Approximate values from a learned model (not simulated directly).

ML-r2SCAN+rVV10 predicts that the neutral S vacancy (VS) in Ag4Sr3Mg2Sb2S4 [#164] (S-rich) has a formation energy E_f of 4.69 eV.
ML-r2SCAN predicts that the neutral Y vacancy (VY) in Hf9Y4O3 (hafnium yttrium oxide) [#194] (Y-rich) has a formation energy E_f of 2.54 eV.
ML-r2SCAN predicts that the neutral Fe vacancy (VFe) in FeCo3C2 (iron cobalt carbide) [#6] (Fe-rich) has a formation energy E_f of 1.28 eV.
ML-r2SCAN gives the neutral Y vacancy (VY) in Y6Rh2Ir intermetallic [#71] (Y-rich) a formation energy E_f of 1.99 eV.
ML-r2SCAN+rVV10 gives the neutral S vacancy (VS) in Ca4Ge7Te3S5 [#41] (S-rich) a formation energy E_f of 3.20 eV.
ML-r2SCAN predicts that the neutral P vacancy (VP) in GaP (gallium phosphide) [#216] (P-rich) has a formation energy E_f of 4.21 eV.
ML-r2SCAN+U predicts that the neutral O vacancy (VO) in Ba3Mo10O17 (barium molybdenum oxide) [#166] (O-rich) has a formation energy E_f of 4.83 eV.
ML-r2SCAN gives the neutral Na vacancy (VNa) in Na3BiSe3 (sodium bismuth selenide) [#198] (Na-rich) a formation energy E_f of 2.97 eV.
ML-r2SCAN gives the neutral Tb vacancy (VTb) in Tb2CuO4 (terbium copper oxide) [#139] (Tb-rich) a formation energy E_f of 12.44 eV.
ML-r2SCAN predicts that the neutral Al vacancy (VAl) in ZrAl intermetallic [#63] (Al-rich) has a formation energy E_f of 2.80 eV.
ML-r2SCAN predicts that the neutral Ag vacancy (VAg) in CaAgIn2 intermetallic [#63] (Ag-rich) has a formation energy E_f of 0.80 eV.
ML-r2SCAN gives the neutral Cu vacancy (VCu) in WCuOAs [#129] (Cu-rich) a formation energy E_f of -0.07 eV.
ML-r2SCAN gives the neutral Bi vacancy (VBi) in Ca2BiPO6 [#14] (Bi-rich) a formation energy E_f of 5.02 eV.
ML-r2SCAN predicts that the neutral O vacancy (VO) in LaGaO3 (lanthanum gallate) [#185] (O-rich) has a formation energy E_f of 4.61 eV.
ML-r2SCAN predicts that a neutral Al vacancy in Ga9Al7O24 [P-1] (Al-rich) has a formation energy E_f of 13.12 eV.
ML-r2SCAN+rVV10 predicts that a neutral Ag vacancy in Ag2Hg4Cd2In2TeS9 [C2] (Ag-rich) has a formation energy E_f of 1.01 eV.